Machine-learning estimates, not calculations

When I41/a CaWO4(001) on Cmcm Gd3NbO7(010) is calculated with ML-predicted r2SCAN+rVV10, the work of separation is 1.43 J/m2.

When the zinc-blende ZnTe(111)B/rhombohedral Bi2Te2Se(0001) interface is calculated with ML-predicted r2SCAN+rVV10, the work of separation is 0.28 J/m2.

We ran ML-predicted r2SCAN+rVV10 on the orthorhombic Zr3AlN(001)/hexagonal PdTe(10-10) interface and found that its work of separation is 2.5 J/m2.

When Pm-3n V3Sb(110) on P-4m2 AlInP2(112) [zincblende (110)] is calculated with ML-predicted r2SCAN+rVV10 (remark: this method failed a lab check: work of separation), the work of separation is 3.75 J/m2.

We ran ML-predicted r2SCAN+rVV10 on the fluorite-type HgF2(111)/anti-Ruddlesden–Popper Ca4Bi2O(001) interface and found that its work of separation is 2.33 J/m2.

When the rock-salt InTe(100)/β-ThCl4(101) interface is calculated with ML-predicted r2SCAN+rVV10 (remark: this method failed a lab check: work of separation), the work of separation is 0.21 J/m2.

We ran ML-predicted r2SCAN+rVV10 on the hexagonal VB2(10-12)/kesterite Cu2ZnGeTe4(001) interface (remark: this method failed a lab check: work of separation) and found that its work of separation is 2.27 J/m2.

We ran ML-predicted r2SCAN+rVV10 on the bcc Na(110)/rhombohedral GeTe(11-20) interface (remark: this method failed a lab check: work of separation) and found that its work of separation is 0.85 J/m2.

We ran ML-predicted r2SCAN+rVV10 on Cmcm SrSn(001) on I4/m Zr5Te4(110) and found that its work of separation is 0.8 J/m2.

When the orthorhombic RuSb2(010)/monoclinic Lu2SiO5(10-1) interface is calculated with ML-predicted r2SCAN+rVV10, the work of separation is 0.63 J/m2.

When P-62m Pd2Si(10-10) on Pnma NiGe(011) is calculated with ML-predicted r2SCAN+rVV10, the work of separation is 2.46 J/m2.

When the cubic Ta3Al2C(110)/orthorhombic LaRh(010) interface is calculated with ML-predicted r2SCAN+rVV10, the work of separation is 2.61 J/m2.

When the α-Ta(110)/hexagonal YGa2(11-20) interface is calculated with ML-predicted r2SCAN+rVV10, the work of separation is 3.42 J/m2.

We ran ML-predicted r2SCAN+rVV10 on Pm-3m BaMoO3(110) on P-4m2 InGaP2(112) [zincblende (110)] (remark: this method failed a lab check: work of separation) and found that its work of separation is 1.21 J/m2.

When the TiSi2-type RuAl2(001)/orthorhombic SiS2(010) interface is calculated with ML-predicted r2SCAN+rVV10, the work of separation is 0.47 J/m2.

When the bcc K(111)/rhombohedral PdCoO2(0001) interface is calculated with ML-predicted r2SCAN+rVV10, the work of separation is 2.87 J/m2.

We ran ML-predicted r2SCAN+rVV10 on the orthorhombic RuB2(001)/monoclinic ZrO2(110) interface (remark: this method failed a lab check: work of separation) and found that its work of separation is 2.04 J/m2.

We ran ML-predicted r2SCAN+rVV10 on the tetragonal Hf3Ge2(100)/cubic Ge(100) interface (remark: this method failed a lab check: work of separation) and found that its work of separation is 2.52 J/m2.

We ran ML-predicted r2SCAN+rVV10 on the tetragonal BaS3(001)/cubic SiC2N4(100) interface and found that its work of separation is 1.29 J/m2.

When P63/mmc Ti(10-11) on Pnma SrCO3(001) is calculated with ML-predicted r2SCAN+rVV10 (remark: this method failed a lab check: work of separation), the work of separation is 1.59 J/m2.

We ran ML-predicted r2SCAN+rVV10 on the monoclinic Cu2SnS3(010)/monoclinic Ga2Se3(010) interface and found that its work of separation is 1.15 J/m2.

When the hexagonal Zr5Ge3(10-10)/perovskite PrScO3(001) interface is calculated with ML-predicted r2SCAN+rVV10 (remark: this method failed a lab check: work of separation), the work of separation is 2.44 J/m2.

When the hexagonal ScB2(0001)/cubic NbN(100) interface is calculated with ML-predicted r2SCAN+rVV10, the work of separation is 3.81 J/m2.

We ran ML-predicted r2SCAN+rVV10 on the orthorhombic Pd3Te2(110)/face-centered cubic Ag(111) interface and found that its work of separation is 1.81 J/m2.